formula; method; remark; separation work [J/m2]
FeNi(101)/cubic CdS(110); ML-r²SCAN+rVV10; this method failed a lab check; 1.67
HfC(100)/As2Se3(010); ML-r²SCAN+rVV10; this method failed a lab check; 0.62
V(110)/SnNb2O6(100); ML-r²SCAN+rVV10; this method failed a lab check; 2.01
Ca3VN3(010)/cubic HfO2(111); ML-r²SCAN+rVV10; this method failed a lab check; 0.91
Sb(0001)/BaAl2O4(0001); ML-r²SCAN+rVV10; this method failed a lab check; 0.40
Pnma Sb2S3(100) on Pm-3m TbZn(110); ML-r²SCAN+rVV10; this method failed a lab check; 2.24
TlAsS2(001)/monoclinic BiVO4(010); ML-r²SCAN+rVV10; this method failed a lab check; 0.40
AgSbF6(110)/CdZnTe2(100) [zincblende (110)]; ML-r²SCAN+rVV10; this method failed a lab check; 0.50
Cmc21 Cs2S3(110) on Pa-3 RuSe2(100); ML-r²SCAN+rVV10; this method failed a lab check; 0.44
Mg3Sb2(0001)/Na2Te(111); ML-r²SCAN+rVV10; this method failed a lab check; 0.63
Sb(0001)/hexagonal CdS(10-10); ML-r²SCAN+rVV10; this method failed a lab check; 0.36
hexagonal MoTe2(0001)/rhombohedral GeTe(11-20); ML-r²SCAN+rVV10; this method failed a lab check; 0.31
Nb5Si3(100)/Ba3In2O6(001); ML-r²SCAN+rVV10; this method failed a lab check; 2.04
cubic C(110)/ZrAl3(001); ML-r²SCAN+rVV10; this method failed a lab check; 4.60
Zr2Si(101)/HgCdTe2(100) [zincblende (110)], coincidence cell 2; ML-r²SCAN+rVV10; this method failed a lab check; 1.81
Y3Ge4(001)/KSmS2(10-14); ML-r²SCAN+rVV10; this method failed a lab check; 0.87
ZnTe(110)/AuSn(10-11); ML-r²SCAN+rVV10; this method failed a lab check; 0.90
Si(100)/SnO(001); ML-r²SCAN+rVV10; this method failed a lab check; 0.90
Ibam SiSe2(010) on F-43m ScNiSb(100); ML-r²SCAN+rVV10; this method failed a lab check; 0.97
Sb2Te3(0001)/tetragonal BaTiO3(100), coincidence cell 3; ML-r²SCAN+rVV10; this method failed a lab check; 0.38
P4/mcc TaTe4(110) on Fm-3m CdF2(110); ML-r²SCAN+rVV10; this method failed a lab check; 0.46
P63/mmc MnBi(10-10) on I-42d CuInS2(110); ML-r²SCAN+rVV10; this method failed a lab check; 0.78
Sr2Nb2O7(010)/SrBiO3(010); ML-r²SCAN+rVV10; this method failed a lab check; 0.94
CaSe(100)/BeS(110); ML-r²SCAN+rVV10; this method failed a lab check; 0.26